Neural-network predictions for real and hypothetical materials (not simulated directly).

Formula	Method	Remark	Elastic modulus [GPa]
a-In–Ge–W–Al–O (20.7 at.% In, 7.7 at.% Ge, 5.6 at.% W, 1.1 at.% Al and 64.9 at.% O)	ML-r²SCAN+rVV10	a learned potential made the glass	86
a-PCNH (atomic ratio P:C:N:H = 41:31:16:12, ρ = 2.867 g/cm³)	ML-r²SCAN+rVV10	a learned potential made the glass	261
a-PCNH (atomic ratio P:C:N:H = 15:20:22:43, ρ = 1.753 g/cm³)	ML-r²SCAN+rVV10	a learned potential made the glass	62
amorphous C26Te36N25O13 at 2.655 g/cm³	ML-r²SCAN+rVV10	a learned potential made the glass	65